Source of all values: a machine-learned model estimating the named method's output, not calculations or measurements. Some random noise has been added.

As for the Sb–Mn complex (Sb_Si–Mn_Si) in zinc-blende Si0.5Ge0.5 (ordered alloy), the E_bind (positive if bound) for neutral pair from neutral constituents with ML-HSE06 comes out at 1.69 eV.
If you need the interstitial trapping energy for an extra zinc atom between lattice sites held at a cluster of four C substituted next to a vacancy in Si (remark: all defects neutral), ML-HSE06 gives 4.59 eV.
The neutral-interstitial binding energy obtained with ML-HSE06 for the ruthenium interstitial trapped by the vacancy-centred Bi3V cluster in diamond-cubic Ge (Fd-3m) is 1.4 eV.
For reference, the ML-HSE06 binding energy E_b (neutral defects, positive means attraction) for interstitial Mn next to interstitial Ni in diamond-cubic Ge (Fd-3m) is 1.1 eV.
Using ML-HSE06, we find that the incremental binding energy (separate cluster and interstitial minus the combined complex, all neutral) for interstitial tantalum trapped by a vacancy whose nearest neighbours include two Sn in diamond cubic Si (Fd-3m) is about 2.5 eV.
